Surrogate-model predictions

According to ML-estimated HSE06, a nearest-neighbor pair of a N interstitial and the O vacancy in monoclinic HfO2 has a binding energy of the pair in charge state -3 of 1.01 eV.